Approximate values from a learned model for materials that may not exist

## Bi2CaO6Pb (space group R3, no. 146)
ML-r2SCAN meta-GGA results
m_h*: 6.0 mₑ

## Au2Ba2Zn3 (space group C2/m, no. 12), (010) surface
an ML model of the study of adsorption in HSE06+D4 (starting from r2SCAN+rVV10's structures) results
E_ads(H) from HSE06+D4: -0.34 eV

## CoRh (space group Pm-3m, no. 221), (110) surface
ML-r2SCAN meta-GGA results
surface formation energy: 2.23 J/m²

## MgNb2O9Ra3 (space group P-3m1, no. 164), (0001) surface, from the bulk band edges
ML-r2SCAN meta-GGA results
IP: 4.03 eV

## Bi5Ge3 (space group I4/mcm, no. 140), (112) surface
ML-r2SCAN+rVV10 results
surface formation energy: 0.44 J/m²

## CaO4SiSr (space group I4cm, no. 108), (112) surface, from the bulk band edges
ML-HSE06 hybrid DFT results
IP: 5.81 eV

## reznitskyite (CaFMgO4V)
ML-r2SCAN meta-GGA results
conduction-band effective mass: 5.4 mₑ

## As4NSn5 (space group R-3m, no. 166)
ML-r2SCAN meta-GGA results
K_0: 76 GPa

## amorphous Sb65Te35
ML-r2SCAN+rVV10 results
remark: a learned potential made the glass
modulus of elasticity: 25.9 GPa

## MgMnO8Se2 (space group I-4m2, no. 119)
ML-r2SCAN+U results
K_0: 95 GPa

## Ag2CdSiS4 (space group Pc), (010) surface
ML-r2SCAN meta-GGA results
IP: 6.05 eV

## Ag2GeHgSSe3 (space group Cm, no. 8), (110) surface
ML-r2SCAN+rVV10 results
surface formation energy: 0.40 J/m²

## As2BaO8Sn (space group P-3, no. 147)
ML-r2SCAN meta-GGA results
remark: without LO-TO splitting
maximum zone-center phonon frequency (no LO-TO splitting): 947 cm⁻¹

## Cl14Cs2HfHg4 (space group R-3, no. 148)
ML-r2SCAN+rVV10 results
estimated electronic band gap: 3.23 eV

## Ca3NiSn2 (space group Imm2, no. 44)
ML-r2SCAN meta-GGA results
ΔH_f: -0.53 eV atom⁻¹

## AsInSiSn (space group Pmn2_1, no. 31)
ML-r2SCAN meta-GGA results
clamped-ion permittivity ε_∞ computed with the r2SCAN functional: 13.8

## ordered ScAl1.5Ga0.5Ag3Se6 (space group Cm, no. 8)
ML-r2SCAN meta-GGA results
average lattice thermal conductivity κ_L at room temperature without isotope scattering (Boltzmann transport equation, r2SCAN): 0.44 W/(m K)

## melt-quenched amorphous Ga28Se53Te19
an ML model of a learned potential results
ρ_mass: 4.79 g/cm^3

## B2CuO6Ti (space group C2/c, no. 15)
ML-r2SCAN meta-GGA results
estimated electronic band gap: 1.14 eV

## H21Ir4Li3Na2Ra2 (space group P-1, no. 2)
ML-r2SCAN meta-GGA results
estimated electronic band gap: 3.09 eV

## a-Fe67Zr19La9W5
ML-r2SCAN meta-GGA results
remark: a learned potential made the glass; the modulus is about 15% above a fully relaxed glass's
modulus of elasticity: 88 GPa

## Mn2NbPo6 (space group R-3)
ML-HSE06 hybrid DFT results
estimated electronic band gap: 0.00 eV

## Si0.125Ge0.875/GaAs0.375Sb0.625 on InP(001)
ML-HSE06 with spin–orbit coupling results
remark: this method failed a lab check
conduction band offset (second layer relative to the first layer): 0.31 eV

## AgBiPtS3 (space group P2_1, no. 4)
ML-TASK results
estimated electronic band gap: 1.09 eV